| Crystal | Space group | Case | Theory | Remark | Result |
|---|---|---|---|---|---|
| Fr4Er3ScTe8 | Cmc21 | (100) surface, from the bulk band edges | ML-HSE06 hybrid DFT | 4f levels left out | IP 4.01 eV |
| a-Sm0.8Ti0.2O1.6/1L-WS2 | - | - | ML-r²SCAN with hybrid band edges | a learned potential made the glass; this method failed a lab check; 4f levels left out | conduction band offset (Sm0.8Ti0.2O1.6 relative to WS2) 2.84 eV |